Estimated by a model fitted to DFT

{"formula": "4H-SiC", "case": "C on the Si site neighboring a Cr atom occupying a Si lattice site", "xc": "estimated DFT-HSE06", "binding energy (neutral defects, isolated defects minus complex) [eV]": 0.2}